Learned estimates of DFT results for real and hypothetical materials (not calculations):

[ML-HSE06 + spin-orbit coupling] InGaAs (43.75% In)–GaAs heterointerface, strained to In0.625Al0.375As (001) (remark: this method failed a lab check): hole barrier from the first layer into the second = -0.15 eV
[ML-HSE06 + spin-orbit coupling] ZnCdSe (6.25% Zn)–Hg0.25Cd0.5625Mg0.1875Se heterointerface, strained to GaAs (001) (remark: this method failed a lab check): electron barrier from the first layer into the second = -0.14 eV